Estimates, from a fitted model

For each compound: ML-estimated Debye temperature [K]; ML-estimated formation enthalpy [eV/atom]; ML-estimated bulk modulus [GPa]; ML-estimated highest zone-centre phonon frequency [cm-1]
Pt₂CuPb: 180, -0.19, 150, 169
Cu₁.₀₆₄Mn₁.₅₉₆Rh₅B₂: 356, -0.38, 220, 499
CeRh2Si2C: 368, -0.80, 160, 681
BaNi₂Sb₂: 207, -0.61, 56, 206
BaNi₂As₁.₉P₀.₁: 240, -0.73, 65, 258
Mn2.15Ir5Si1.6B0.4: 302, -0.49, 250, 461
Ca₂PtSi₃: 369, -0.73, 76, 416
Lu₂Fe₃Ga₅: 312, -0.43, 110, 278
ScSiTe₃ [R-3]: 195, -0.79, 31, 502
Mg₂Ge₃Pt: 324, -0.43, 90, 301
YInSi: 317, -0.60, 73, 308
La₃Ni₁.₈₉Si₀.₁₄Sn₆.₈₆ [Cmmm]: 252, -0.68, 76, 223
NdSbRh: 244, -1.0, 100, 192
ScGa₅Pt: 296, -0.57, 100, 264
CdInGa₂: 160, -0.02, 49, 154
ZnNiS₂: 317, -0.68, 70, 364
Zn₅Bi₅In₄: 145, -0.03, 43, 160
La₀.₂₅Gd₀.₇₅: 164, -0.08, 34, 117
CoLuSi₂ [Pnma]: 375, -0.71, 140, 418
Sr₂Si₃Pd: 326, -0.65, 64, 418
Ta₂TiCr: 292, -0.04, 180, 308
strontium hafnium selenide: 228, -1.8, 62, 237
Gd₂BiTe₄: 178, -1.1, 44, 153
Mn₂NiAs: 297, -0.33, 100, 263
Li₀.₉₂Tl₀.₀₈Cl: 327, -2.0, 30, 237
LuSnPd: 249, -0.9, 110, 196
Cs₃Zn₂SbO₆: 247, -1.8, 56, 714
Pd0.3Ru0.7: 456, 0.04, 270, 252
Cd₂Sn: 176, -0.01, 46, 109
NdBiSSeO: 217, -1.8, 67, 441
Cs₂MnH₂OF₅: 198, -2.5, 22, 1730
HoFe6Ge6: 445, -0.28, 150, 328